Machine-learning estimates, not calculations

Task: estimate the estimated DFT-HSE06 result for the Si–Br complex (Si$_{La}$–Br$_{O}$) in rhombohedral perovskite LaAlO$_3$.
Answer: binding energy of the complex (neutral pair from neutral constituents, positive means attraction) 1.94 eV

Task: estimate the ML-estimated DFT-r2SCAN result for Mn$_{i}$ diffusion in rhombohedral YOF (q = +2).
Answer: migration barrier 2.07 eV